Machine-learning estimates, not calculations

## I41/amd ScVO4(110) on P63mc AlN(10-10)
ML-predicted r²SCAN+rVV10 results
work of interfacial separation: 2.05 J/m2

## cubic PtAl (100) deposited on bcc Ta (110)
ML-predicted r²SCAN+rVV10 results
work of interfacial separation: 3.99 J/m2

## Pm-3m LaCd(111) on Fm-3m Cu(111)
ML-predicted r²SCAN+rVV10 results
work of interfacial separation: 2.25 J/m2

## hexagonal Nb$_2$AlC (0001) deposited on tetragonal TiAl$_3$ (112)
ML-predicted r²SCAN+rVV10 results
work of interfacial separation: 4.23 J/m2

## B2 HoRh (110) deposited on cubic Fe (110)
ML-predicted r²SCAN+rVV10 results
work of interfacial separation: 3.46 J/m2

## Al (001)/NaF (001) (rock salt type) interface
ML-predicted r²SCAN+rVV10 results
remark: this method failed a lab check: a work of adhesion's change between two substrates
work of separation (WoS): 0.28 J/m2

## stannite Cu$_2$CdGeTe$_4$ (001) deposited on cubic SrTiO$_3$ (100)
ML-predicted r²SCAN+rVV10 results
work of interfacial separation: 0.63 J/m2

## fcc Al (111) deposited on trigonal ZrS$_2$ (0001)
ML-predicted r²SCAN+rVV10 results
remark: this method failed a lab check: work of separation
work of interfacial separation: 0.61 J/m2

## Cu3Au(111) on NiSi(210) (MnP structure)
ML-predicted r²SCAN+rVV10 results
remark: this method has passed no lab check, and failed one on pairs that react
work of separation (WoS): 2.92 J/m2

## I4/mmm Y2BiO2(103) on P63/mcm Zr5Si3(10-11)
ML-predicted r²SCAN+rVV10 results
work of interfacial separation: 2.03 J/m2

## Pm-3m CsPbBr3(110) on P63/mmc InGaO3(0001)
ML-predicted r²SCAN+rVV10 results
work of interfacial separation: 0.57 J/m2

## trigonal Ag$_2$F (01$\bar{1}$1) deposited on brownmillerite Ba$_2$In$_2$O$_5$ (100)
ML-predicted r²SCAN+rVV10 results
remark: this method failed a lab check: work of separation
work of interfacial separation: 1.41 J/m2

## orthorhombic Sc$_2$Se$_3$ (001) deposited on tetragonal CuGaSe$_2$ (110)
ML-predicted r²SCAN+rVV10 results
work of interfacial separation: 1.02 J/m2

## cubic YZn (110) deposited on orthorhombic Al$_4$CO$_4$ (110)
ML-predicted r²SCAN+rVV10 results
remark: this method failed a lab check: work of separation
work of interfacial separation: 1.6 J/m2

## hexagonal Re (0001) deposited on cubic SrHg (110)
ML-predicted r²SCAN+rVV10 results
work of interfacial separation: 2.34 J/m2

## rhombohedral LaCuO$_2$ (01$\bar{1}$2) deposited on orthorhombic AlGaN$_2$ (010) [wurtzite (10-10)]
ML-predicted r²SCAN+rVV10 results
work of interfacial separation: 1.34 J/m2

## hexagonal Zr (10$\bar{1}$1) deposited on orthorhombic Ag$_2$SO$_4$ (001)
ML-predicted r²SCAN+rVV10 results
remark: this method failed a lab check: work of separation
work of interfacial separation: 3.68 J/m2

## Fm-3m ThP(100) on Im-3m W(110)
ML-predicted r²SCAN+rVV10 results
work of interfacial separation: 2.98 J/m2

## P4/mbm Mo3B2(100) on Fm-3m PbS(111)
ML-predicted r²SCAN+rVV10 results
remark: this method failed a lab check: work of separation
work of interfacial separation: 1.5 J/m2

## hexagonal Ru (0001) deposited on rock-salt ErAs (100)
ML-predicted r²SCAN+rVV10 results
work of interfacial separation: 2.76 J/m2

## R-3m PtCoO2(0001) on Fm-3m Co(100)
ML-predicted r²SCAN+rVV10 results
work of interfacial separation: 5.92 J/m2

## hexagonal LaZn$_5$ (10$\bar{1}$0) deposited on orthorhombic Co$_2$Si (101)
ML-predicted r²SCAN+rVV10 results
work of interfacial separation: 3.23 J/m2

## orthorhombic ZrPtGe (001) deposited on orthorhombic YCuS$_2$ (001)
ML-predicted r²SCAN+rVV10 results
remark: this method failed a lab check: work of separation
work of interfacial separation: 1.16 J/m2

## C40 TaGe$_2$ (10$\bar{1}$0) deposited on hexagonal Ti$_2$GaC (0001)
ML-predicted r²SCAN+rVV10 results
work of interfacial separation: 4.04 J/m2

## α-Ti$_2$Se (100) deposited on fcc Ac (110)
ML-predicted r²SCAN+rVV10 results
work of interfacial separation: 1.92 J/m2

## defect chalcopyrite ZnIn$_2$Te$_4$ (100) deposited on cubic InP (110)
ML-predicted r²SCAN+rVV10 results
work of interfacial separation: 0.46 J/m2

## Pm-3m TbHg(110) on P-6m2 MoP(10-10)
ML-predicted r²SCAN+rVV10 results
work of interfacial separation: 2.77 J/m2

## cubic LaRu$_2$ (100) deposited on orthorhombic Pd$_3$Te$_2$ (010)
ML-predicted r²SCAN+rVV10 results
work of interfacial separation: 2.91 J/m2

## rhombohedral BaTiF$_6$ (10$\bar{1}$0) deposited on spinel ZnAl$_2$S$_4$ (100)
ML-predicted r²SCAN+rVV10 results
work of interfacial separation: 0.58 J/m2

## δ-Ni$_2$Si (001) deposited on fcc Au (100)
ML-predicted r²SCAN+rVV10 results
work of interfacial separation: 2.97 J/m2

## cubic Ir (100) deposited on monoclinic Nb$_6$C$_5$ (110)
ML-predicted r²SCAN+rVV10 results
work of interfacial separation: 4.63 J/m2

## Fm-3m Mg2Sn(111) on P42/mnm ZnF2(101)
ML-predicted r²SCAN+rVV10 results
work of interfacial separation: 0.97 J/m2